ML estimates.

We ran ML-DFT-r2SCAN on orthorhombic Ca₃Zn (Pmm2, orthorhombic) and found that its plasma frequency ω_p is 3.46 eV.

When Ti2FeRh (P4/mmm) is calculated with ML-DFT-r2SCAN, the plasma frequency ω_p is 4.49 eV.